Estimated by a model fitted to DFT

crystal, theory, remark, work of separation [J m-2]
Fe(110)/tetragonal zirconia-type HfO2(101), estimated r2SCAN+rVV10, this method failed a lab check: a work of adhesion's change between two substrates, 1.75
P63/mmc NiSb(10-11) on a Pm-3m SrMg(110) substrate, estimated r2SCAN+rVV10, -, 2.02
P63/mmc Zr(10-11) on a R-3 CaSnO3(01-12) substrate, estimated r2SCAN+rVV10, this method failed a lab check: work of separation, 3.14
Pm-3m PaIr3(100) on a Pm-3m HfRu(110) substrate, estimated r2SCAN+rVV10, -, 5.02
P63/mmc V2AlC(0001) on a R-3m RbHoO2(0001) substrate, estimated r2SCAN+rVV10, this method failed a lab check: work of separation, 0.38
Im-3m Ta(100) on a Pmmn RuB2(001) substrate, estimated r2SCAN+rVV10, -, 4.41
Nb(110)/BaWO4(101), estimated r2SCAN+rVV10, this method failed a lab check: a work of adhesion's change between two substrates, 0.81
I4/mmm NbPd3(001) on a R-3m Bi(0001) substrate, estimated r2SCAN+rVV10, -, 1.43
Fm-3m CaSe(100) on an Ibam Ba2ZnAs2(010) substrate, estimated r2SCAN+rVV10, -, 0.44
Pm-3m HoHg(110) on R-3m KYS2(10-14), estimated r2SCAN+rVV10, this method failed a lab check: work of separation, 0.98
R-3c LaCuO3(01-12) on a P-4m2 AlInP2(100) [zincblende (110)] substrate, estimated r2SCAN+rVV10, this method failed a lab check: work of separation, 3.7
Pnma Cr3C2(001) on a P63/mmc Ru(10-10) substrate, estimated r2SCAN+rVV10, -, 5.7